Al<sub>0.5</sub>In<sub>0.5</sub>As/Zn<sub>0.6875</sub>Cd<sub>0.3125</sub>S<sub>0.625</sub>Se<sub>0.375</sub> heterojunction, coherently strained to (001)-oriented GaSb | ML-HSE06 with spin–orbit coupling | estimated E<sub>g</sub>(In<sub>0.5</sub>Al<sub>0.5</sub>As) 1.02 eV